Surrogate-model predictions

Formula & Method & Remark & W_sep [J/m2] \\
\hline
Pd(111)/VB(101) interface & ML-predicted r²SCAN+rVV10 & this method has passed no lab check, and failed one on pairs that react & 4.12 \\